These calculated values have been blurred a little, so none is exact

## wurtzite aluminum nitride (#186), defect pair of a Zr substitutional on Al and the Al vacancy
approximate HSE results
remark: v_Al can rearrange into a lower defect
E_b (energy released on pairing) for Zr_Al^+ + V_Al^2- ⇌ (Zr_Al–V_Al)^-: 2.06 eV

## α-Al2O3 (R-3c), C on O's site next to Y on Al's site
approximate HSE results
remark: the host may rearrange around C_O–Y_Al(+2)
E_b (energy released on pairing) for C_O^2+ + Y_Al^0 ⇌ (C_O–Y_Al)^2+: 1.08 eV

## monoclinic hafnia (#14), defect pair of a native O interstitial and a native O interstitial
approximate HSE results
E_b (energy released on pairing) for O_i^+ + O_i^+ ⇌ (O_i–O_i)^2+: 0.64 eV

## hexagonal gallium(III) nitride, defect pair of a Sc substitutional on Ga and Li at an interstitial site
approximate HSE results
E_b (energy released on pairing) for Sc_Ga^0 + Li_i^+ ⇌ (Sc_Ga–Li_i)^+: 0.29 eV

## diamond cubic Si (Fd-3m), Pt on Si's site next to interstitial F
approximate HSE results
E_b (energy released on pairing) for Pt_Si^0 + F_i^- ⇌ (Pt_Si–F_i)^-: 1.23 eV

## zinc-blende GaAs (F-43m), Si on Ga's site next to a vacancy of Ga
approximate HSE results
remark: v_Ga can rearrange into a lower defect
E_b (energy released on pairing) for Si_Ga^+ + V_Ga^- ⇌ (Si_Ga–V_Ga)^0: 1.03 eV

## hexagonal lanthana (#164), defect pair of an Al substitutional on La and a Hf substitutional on La
approximate HSE results
E_b (energy released on pairing) for Fermi level at the conduction band minimum: 0.26 eV

## IGZO (#10), defect pair of a N substitutional on O and the In vacancy, atomically ordered alloy
approximate HSE results
remark: the host may rearrange around v_In(0)
E_b (energy released on pairing) for N_O^0 + V_In^0 ⇌ (N_O–V_In)^0: 3.26 eV

## bixbyite indium(III) oxide, defect pair of a F substitutional on O and a Ge substitutional on In
approximate HSE results
E_b (energy released on pairing) for F_O^+ + Ge_In^+ ⇌ (F_O–Ge_In)^2+: -0.47 eV

## MgO (Fm-3m), N on O's site next to a vacancy of Mg
approximate HSE results
remark: N_O–v_Mg can rearrange into a lower defect
E_b (energy released on pairing) for N_O^0 + V_Mg^2- ⇌ (N_O–V_Mg)^2-: 0.3 eV

## rhombohedral perovskite LAO, defect pair of a N substitutional on O and H at an interstitial site
approximate HSE results
E_b (energy released on pairing) for Fermi level at the valence band maximum: -0.81 eV

## baddeleyite (zirconium dioxide), defect pair of a Ca substitutional on Zr and a N substitutional on O
approximate HSE results
remark: the host may rearrange around Ca_Zr(0); the host may rearrange around N_O(+3)
E_b (energy released on pairing) for Ca_Zr^0 + N_O^3+ ⇌ (Ca_Zr–N_O)^3+: 2.78 eV

## zinc-blende CdTe (F-43m), Ag on Cd's site next to P on Te's site
approximate HSE results
remark: the host may rearrange around P_Te(+1)
E_b (energy released on pairing) for Ag_Cd^0 + P_Te^+ + h⁺ ⇌ (Ag_Cd–P_Te)^2+: 0.9 eV

## diamond-cubic germanium (#227), defect pair of a substitutional As impurity and a substitutional P impurity
approximate HSE results
E_b (energy released on pairing) for As_Ge^+ + P_Ge^+ + e⁻ ⇌ (As_Ge–P_Ge)^+: -0.33 eV

## alpha-quartz silicon dioxide, defect pair of a B substitutional on Si and a Ge substitutional on Si
approximate HSE results
E_b (energy released on pairing) for B_Si^- + Ge_Si^0 ⇌ (B_Si–Ge_Si)^-: 0.27 eV

## 4H-silicon carbide, defect pair of a C-on-Si antisite and a Ge substitutional on Si
approximate HSE results
E_b (energy released on pairing) for C_Si^0 + Ge_Si^0 ⇌ (C_Si–Ge_Si)^0: 0.5 eV